Surrogate-model predictions

| crystal | symmetry | case | theory | remark | result |
|---|---|---|---|---|---|
| Hf0.5Zr0.5O2 in hafnia's polar orthorhombic form, with Hf and Zr in alternate (001) planes | - | substitutional Sc on the Hf site as a nearest neighbour of K substituting for Zr | ML-predicted HSE06 | - | complex binding energy for total charge -1 0.54 eV |
| Sc2O3 | Ia-3 | diffusing Ca interstitials with charge +2, bixbyite | ML-r2SCAN | - | migration barrier 1.85 eV |
| β-Si3N4 | - | P at a N site paired with a Ti_Si substitution | ML-HSE06 | - | fixed-charge binding energy for P_N(+2) + Ti_Si(0) + h⁺ → P_N–Ti_Si(+3) 1.44 eV |
| rock-salt MgO | - | Cl_O-La_Mg pair | surrogate HSE06 | shallow levels aren't counted | +1/0 level below the conduction band minimum 0.12 eV |
| h-BN | P63/mmc | Cu at an interstitial site next to a vacant B site | surrogate HSE06 | - | stabilization energy of the pair in v_B(-1) + Cu_i(+1) → v_B–Cu_i(0) 4.13 eV |
| α-quartz SiO2 | P3221 | first-neighbour pair formed by a single Sc atom replacing Si and a vacant Si site | estimated HSE06 | - | fixed-charge binding energy (q = -2) 2.11 eV |
| Ge-I | - | Re_Ge-F_i pair | surrogate HSE06 | shallow levels aren't counted | ε(+2/+1) − E_V 0.38 eV |
| beta-Ga2O3 | C2/m | Y on Ga's site next to a vacancy of O | ML-HSE06 | shallow levels aren't counted | ε(+2/0) above the valence band maximum 2.87 eV |
| ZnO | - | C in interstitial configuration with charge 0, wurtzite | ML-estimated r2SCAN | - | energy barrier for diffusion (excluding formation) 1.51 eV |
| polar orthorhombic HfO2 | Pca21 | Cd substituting for Hf paired with a Ta atom occupying a Hf site | estimated HSE06 | - | binding energy (positive if they attract) (Cd_Hf(-2) + Ta_Hf(-1) → Cd_Hf–Ta_Hf(-3)) -0.16 eV |
| alpha-GaN | - | Fe_i interstitial beside Mn substituting for Ga | estimated HSE06 | - | complex binding energy, Mn_Ga(0) + Fe_i(+1) → Mn_Ga–Fe_i(+1) 1.01 eV |
| alpha-Al2O3 | R-3c | Sn at a site normally held by Al paired with Si on the Al sublattice at nearest-neighbour distance | estimated HSE06 | shallow levels aren't counted | +2/0 level, VBM-referenced 5.28 eV |
| wurtzite AlN | - | P_Al substitution next to substitutional yttrium on the aluminum sublattice | ML-estimated HSE06 | - | neutral complex dissociation energy 0.57 eV |
| SiC | - | Cr_Si + V_Si complex in charge state -1, 4H | ML-HSE06 | - | migration barrier 4.2 eV |
| ZB InP | - | nearest-neighbor pair of a missing P atom and Cl on the P site | ML-predicted HSE06 | - | binding energy (positive if they attract) (Cl_P(+1) + v_P(-1) → Cl_P–v_P(0)) 0.77 eV |
| bixbyite Y2O3 | - | Se on O's site next to interstitial K | ML-estimated HSE06 | shallow levels aren't counted | E_C − ε(0/-1) 0.33 eV |
| SiGe | - | +2 state of interstitial C atoms, ordered zinc-blende | ML-predicted r2SCAN | - | hopping barrier for long-range diffusion 0.81 eV |
| bulk 2H-WS2 | - | lanthanum in place of one tungsten atom next to an extra, interstitial fluorine atom | ML-HSE06 | - | binding energy with pair and constituents neutral 1.27 eV |
| GaAs | F-43m | tantalum hopping via vacancies, zinc-blende, on Ga's site, paired with a vacancy of Ga, charge -1 | surrogate r2SCAN | - | migration barrier 2.02 eV |
| hafnon (HfSiO4) | - | Sc substituting for Si in the first coordination shell of Sn occupying one Si site | ML-predicted HSE06 | shallow levels aren't counted | energy of the +1/0 transition above the valence band top 0.45 eV |
| c-Si | - | Sb_Si-Cr_i complex | ML-predicted HSE06 | shallow levels aren't counted | +2/+1 thermodynamic level (from VBM) 0.7 eV |
| crystalline InGaZnO4, with Ga and Zn ordered in rows | - | Sb_Zn-Sn_Zn complex | ML-HSE06 | shallow levels aren't counted | location of ε(+3/+2) above the valence band edge 2.7 eV |
| rhombohedral LaAlO3 | - | vacant O site in the first coordination shell of Ge on the La sublattice | ML-estimated HSE06 | - | binding energy (positive if they attract) (Ge_La(-1) + v_O(+1) → Ge_La–v_O(0)) 0.84 eV |
| GaSb | - | Hf_Ga with a neighbouring V_Ga in the +4 charge state, zinc-blende | surrogate r2SCAN | - | diffusion barrier 1.89 eV |
| c-BAs | - | C_As-Fe_i complex | ML-predicted HSE06 | shallow levels aren't counted | +1/0 thermodynamic level (from VBM) 0.65 eV |
| fluorite CeO2 | - | Cu_i defect adjacent to Sc occupying one Ce site | surrogate HSE06 | - | binding energy of the neutral pair 3.44 eV |
| antiferrodistortive SrTiO3 | - | Cd_Ti-K_Sr pair | estimated HSE06 | - | energy lowering upon pairing, Cd_Ti(-2) + K_Sr(-1) → Cd_Ti–K_Sr(-3) -0.23 eV |
| rutile GeO2 | - | Al on the Ge site paired with S on the O site | ML-predicted HSE06 | shallow levels aren't counted | distance of the +1/0 level below the conduction band 2.48 eV |
| CuAu-I ordered InGaAs2 | P-4m2 | Ga replacing an In atom paired with La replacing a Ga atom, an ordered alloy | ML-HSE06 | - | Fermi-level-dependent binding energy at the valence band's top 0.16 eV |
| monoclinic ZrO2 | P21/c | nearest-neighbor pair of interstitial N and a Mn atom at an interstitial site | estimated HSE06 | shallow levels aren't counted | transition level above valence band (0/-1) 3.7 eV |
| zinc-blende GaP | - | nearest-neighbour configuration of the Na_i defect and the Cu_Ga substitutional defect | ML-estimated HSE06 | shallow levels aren't counted | transition level above valence band (0/-1) 0.34 eV |
| rutile SnO2 | - | Si_Sn-C_i complex | ML-HSE06 | - | binding energy evaluated at the conduction band's bottom 1.44 eV |